According to ML-r²SCAN, SnPd₆Cu₂B (space group R3̄m, no. 166) has a minimum unscreened plasma energy over polarizations of 4.11 eV. At the ML-r²SCAN level, Ta6ON (space group P-31c) shows a minimum unscreened plasma energy over polarizations of 2.24 eV. At the ML-r2SCAN+U+rVV10 level, copper(II) iodide (space group C2/m, no. 12) (absolute temperature 300 K) shows a C_V of 1.28 MJ/(m³ K). According to ML-r2SCAN+rVV10, IrMgKCl₆ (space group P3̄1c, no. 163) has an E(VB) − E(VB−1) of 0.001 eV. At the ML-r²SCAN level, ScAgAu2Mn2 (space group P-3m1) shows a minimum unscreened plasma energy over polarizations of 4.08 eV. According to ML-r²SCAN, RbHSO₃ (space group P1̄, no. 2) has a mean LO phonon frequency ω_LO of 34.5 meV. At the ML-r²SCAN level, La₂O₃CuAs₄ (space group P4̄m2, no. 115) shows an interband imaginary permittivity ε″ at 1 eV of 6.2. According to ML-r²SCAN, Al₂Ru₂FeTi₂Mg (space group P4̄m2, no. 115) has a cohesion energy of 4.95 eV/atom. According to ML-r²SCAN, Nb₅Cu₃Y₂ (space group P6₃/mmc, no. 194) has a bare conduction-electron plasma energy E_p of 2.98 eV. At the ML-r²SCAN level, Ni₆Cu₁₂FeTi₄ (space group Cm, no. 8) shows an interband imaginary permittivity ε″ at 5 eV of 7.36. According to ML-r2SCAN+rVV10, Im3̄m Fe(100) on I4/mmm Tb₂O₂Te(103) has a minimum atom–atom distance between film and substrate of 2.00 Å. According to ML-r2SCAN+rVV10 shifted to the HSE06 gap, Ge₅BBr₃F₁₀ (space group R3, no. 146) has a n(E ⊥ c) at 589 nm of 1.89. According to ML-r²SCAN, W₇Co₂Ce₃C₂N₄ (space group C2/m, no. 12) has a stiffness coefficient c44 of 122.9 GPa. At the ML-r²SCAN level, Ag₂Zn₁₅Sr₂ (space group R3̄m, no. 166) shows a minimum reflectance of the dip of 68.1 %. At the ML-r²SCAN level, anhydrite III (calcium sulfate) (space group P6₄22, no. 181) shows a hole effective mass in the ab plane of 6.1 m₀. At the ML-r2SCAN+rVV10 level, Zn₂CS₆ (space group P3̄1m, no. 162) (absolute temperature 300 K) shows a cutoff frequency for 50% of the phonon heat transport of 44.2 cm^-1. According to ML-r²SCAN, GaIrMg (space group I4mm, no. 107) has a N(E_F) of 0.288 per eV per atom. At the ML-r2SCAN+U level, WFeF₆ (space group R3̄, no. 148) shows a molecular-field ordering temperature of 131 K. At the ML-r²SCAN level, BaCa(GeO3)2 (space group P321) shows a mass-specific isochoric heat capacity at 298 K of 0.456 J g⁻¹ K⁻¹. At the ML-r2SCAN+rVV10 and r2SCAN level, Al₅AgTe₈ (space group P4̄2m, no. 111) shows a total IR intensity of 3768 km/mol. At the ML-r²SCAN level, AlCo₃Ga₂ (space group P6₃/mmc, no. 194) shows a largest intraband plasma frequency of 2.66 eV. According to ML-r²SCAN, Cu₉Mn₄Mg₂Li₆ (space group C2/m, no. 12) has a zero-point energy correction of 38.2 meV atom⁻¹. According to ML-r²SCAN, a neutral missing Ni atom (v_Ni) in Cu₂Ni (space group Cm, no. 8) (Ni-rich chemical potentials) has an E_f (unrelaxed) of 1.22 eV. At the ML-r²SCAN level, MoPrHf₂ (space group C2/m, no. 12) shows an interband imaginary permittivity ε″ at 1.25 eV of 30.9.